## In0.0625Al0.3125Ga0.625As0.25P0.75/HgCdS (Hg content 56.25%) interface, (001) orientation, at the in-plane lattice constant of GaAs
ML-HSE06 with spin–orbit coupling results
remark: this method failed a lab check
electron barrier from In0.0625Al0.3125Ga0.625As0.25P0.75 into Hg0.5625Cd0.4375S: -1.23 eV

## InAs/In0.8125Ga0.1875P on GaSb(001)
ML-HSE06 with spin–orbit coupling results
remark: this method failed a lab check
electron barrier from InAs into In0.8125Ga0.1875P: 0.47 eV

## InAlAs (In content 6.25%)/GaP interface, (110) orientation, at the in-plane lattice constant of GaAs
ML-HSE06 with spin–orbit coupling results
remark: this method failed a lab check
electron barrier from In0.0625Al0.9375As into GaP: 0.01 eV

## In0.1875Ga0.8125P/In0.3125Ga0.6875As0.25P0.75 on In0.0625Al0.9375P(001)
ML-HSE06 with spin–orbit coupling results
remark: this method failed a lab check
electron barrier from In0.1875Ga0.8125P into In0.3125Ga0.6875As0.25P0.75: -0.08 eV

## Ge/HgMgS (Hg content 12.5%) interface, (001) orientation, at the in-plane lattice constant of Si0.59Ge0.41
ML-HSE06 with spin–orbit coupling results
remark: this method failed a lab check
electron barrier from Ge into Hg0.125Mg0.875S: -0.06 eV

## InGaSb (In content 12.5%)/AlAsSb (Sb content 43.75%) interface, (001) orientation, at the in-plane lattice constant of In0.3125Ga0.6875Sb
ML-HSE06 with spin–orbit coupling results
remark: this method failed a lab check
electron barrier from In0.125Ga0.875Sb into AlAs0.5625Sb0.4375: 0.23 eV

## InAsP (P content 81.25%)/Al0.3125Ga0.6875As0.9375Sb0.0625 interface, (110) orientation, at the in-plane lattice constant of InP
ML-HSE06 with spin–orbit coupling results
remark: this method failed a lab check
electron barrier from InAs0.1875P0.8125 into Al0.3125Ga0.6875As0.9375Sb0.0625: 0.07 eV

## InP/Hg0.6875Cd0.1875Mg0.125S0.875Se0.125 on InP(001)
ML-HSE06 with spin–orbit coupling results
remark: this method failed a lab check
electron barrier from InP into Hg0.6875Cd0.1875Mg0.125S0.875Se0.125: -0.75 eV

## InGaP (In content 18.75%)/In0.25Al0.5Ga0.25As0.9375Sb0.0625 interface, (001) orientation, at the in-plane lattice constant of GaAs
ML-HSE06 with spin–orbit coupling results
remark: this method failed a lab check
electron barrier from In0.1875Ga0.8125P into In0.25Al0.5Ga0.25As0.9375Sb0.0625: 0.01 eV

## InAlN (In content 12.5%)/AlGaN (Al content 81.25%) interface, (10−10) orientation, at the in-plane lattice constant of GaN
ML-HSE06 with spin–orbit coupling results
remark: this method failed a lab check
electron barrier from In0.125Al0.875N into Al0.8125Ga0.1875N: 0.35 eV

## Cd0.5Mg0.5Te/CdTe on CdTe(001)
ML-HSE06 with spin–orbit coupling results
remark: this method failed a lab check
electron barrier from Cd0.5Mg0.5Te into CdTe: -0.48 eV

## GaAs/MgS0.25Se0.6875Te0.0625 interface, (001) orientation, at the in-plane lattice constant of CdS
ML-HSE06 with spin–orbit coupling results
remark: this method failed a lab check
electron barrier from GaAs into MgS0.25Se0.6875Te0.0625: 0.72 eV

## Al0.625Ga0.375As/GaP0.875Sb0.125 on GaAs(001)
ML-HSE06 with spin–orbit coupling results
remark: this method failed a lab check
electron barrier from Al0.625Ga0.375As into GaP0.875Sb0.125: -0.17 eV

## InP/InGaAs (In content 75%) interface, (110) orientation, at the in-plane lattice constant of Ge
ML-HSE06 with spin–orbit coupling results
remark: this method failed a lab check
electron barrier from InP into In0.75Ga0.25As: -0.34 eV

## GaAsSb (Sb content 81.25%)/InGaAs (In content 50%) interface, (110) orientation, at the in-plane lattice constant of GaSb
ML-HSE06 with spin–orbit coupling results
remark: this method failed a lab check
electron barrier from GaAs0.1875Sb0.8125 into In0.5Ga0.5As: -0.70 eV

## Al0.0625Ga0.9375As0.75P0.25/ZnS0.1875Se0.8125 on ZnSe(001)
ML-HSE06 with spin–orbit coupling results
remark: this method failed a lab check
electron barrier from Al0.0625Ga0.9375As0.75P0.25 into ZnS0.1875Se0.8125: -0.04 eV

## In0.3125Ga0.6875As0.375Sb0.625/GaSb interface, (001) orientation, at the in-plane lattice constant of InAs
ML-HSE06 with spin–orbit coupling results
remark: this method failed a lab check
electron barrier from In0.3125Ga0.6875As0.375Sb0.625 into GaSb: 0.45 eV

## In0.4375Ga0.5625Sb/Hg0.4375Mg0.5625Se on InP(001)
ML-HSE06 with spin–orbit coupling results
remark: this method failed a lab check
electron barrier from In0.4375Ga0.5625Sb into Hg0.4375Mg0.5625Se: -0.56 eV

## Zn0.875Mg0.125Se0.9375Te0.0625/In0.3125Al0.6875As0.5P0.5 interface, (110) orientation, at the in-plane lattice constant of MgS0.5Se0.5
ML-HSE06 with spin–orbit coupling results
remark: this method failed a lab check
electron barrier from Zn0.875Mg0.125Se0.9375Te0.0625 into In0.3125Al0.6875As0.5P0.5: 0.28 eV

## InGaSb (In content 6.25%)/In0.1875Ga0.8125As0.5Sb0.5 interface, (001) orientation, at the in-plane lattice constant of InAs0.5P0.5
ML-HSE06 with spin–orbit coupling results
remark: this method failed a lab check
electron barrier from In0.0625Ga0.9375Sb into In0.1875Ga0.8125As0.5Sb0.5: -0.45 eV

## ZnSeTe (Te content 31.25%)/In0.625Al0.3125Ga0.0625P interface, (001) orientation, at the in-plane lattice constant of GaAs
ML-HSE06 with spin–orbit coupling results
remark: this method failed a lab check
electron barrier from ZnSe0.6875Te0.3125 into In0.625Al0.3125Ga0.0625P: 0.10 eV

## ZnSSe (Se content 25%)/In0.1875Ga0.8125As0.75P0.25 interface, (001) orientation, at the in-plane lattice constant of GaP
ML-HSE06 with spin–orbit coupling results
remark: this method failed a lab check
electron barrier from ZnS0.75Se0.25 into In0.1875Ga0.8125As0.75P0.25: -0.18 eV

## InGaP (In content 81.25%)/In0.5Al0.5As0.375P0.625 interface, (001) orientation, at the in-plane lattice constant of InP
ML-HSE06 with spin–orbit coupling results
remark: this method failed a lab check
electron barrier from In0.8125Ga0.1875P into In0.5Al0.5As0.375P0.625: 0.41 eV

## SiGe (Ge content 59.375%)/GeSn (Sn content 6.25%) interface, (110) orientation, at the in-plane lattice constant of Si
ML-HSE06 with spin–orbit coupling results
remark: this method failed a lab check
electron barrier from Si0.40625Ge0.59375 into Ge0.9375Sn0.0625: -0.12 eV

## AlAs/SiGe (Ge content 37.5%) interface, (001) orientation, at the in-plane lattice constant of Ge
ML-HSE06 with spin–orbit coupling results
remark: this method failed a lab check
electron barrier from AlAs into Si0.625Ge0.375: -0.37 eV

## InAs/Hg0.1875Zn0.8125Te on In0.75Al0.25As(001)
ML-HSE06 with spin–orbit coupling results
remark: this method failed a lab check
electron barrier from InAs into Hg0.1875Zn0.8125Te: 1.25 eV

## AlAs0.25Sb0.75/In0.4375Al0.5625As on GaSb(110)
ML-HSE06 with spin–orbit coupling results
remark: this method failed a lab check
electron barrier from AlAs0.25Sb0.75 into In0.4375Al0.5625As: -0.86 eV

## ZnCdSe (Zn content 43.75%)/In0.5625Al0.4375As0.25P0.75 interface, (001) orientation, at the in-plane lattice constant of InP
ML-HSE06 with spin–orbit coupling results
remark: this method failed a lab check
electron barrier from Zn0.4375Cd0.5625Se into In0.5625Al0.4375As0.25P0.75: 0.60 eV

## MgS/In0.875Ga0.125As0.875Sb0.125 interface, (001) orientation, at the in-plane lattice constant of Si0.125Ge0.875
ML-HSE06 with spin–orbit coupling results
remark: this method failed a lab check
electron barrier from MgS into In0.875Ga0.125As0.875Sb0.125: -1.12 eV

## InGaSb (In content 12.5%)/GaAlSb (Ga content 6.25%) interface, (001) orientation, at the in-plane lattice constant of GaSb
ML-HSE06 with spin–orbit coupling results
remark: this method failed a lab check
electron barrier from In0.125Ga0.875Sb into Ga0.0625Al0.9375Sb: 0.52 eV

## CdSe/HgZnSe (Hg content 37.5%) interface, (001) orientation, at the in-plane lattice constant of ZnSe
ML-HSE06 with spin–orbit coupling results
remark: this method failed a lab check
electron barrier from CdSe into Hg0.375Zn0.625Se: -0.05 eV

## Al0.375Ga0.625As0.8125P0.1875/InAsP (P content 75%) interface, (001) orientation, at the in-plane lattice constant of In0.25Al0.75As
ML-HSE06 with spin–orbit coupling results
remark: this method failed a lab check
electron barrier from Al0.375Ga0.625As0.8125P0.1875 into InAs0.25P0.75: -0.54 eV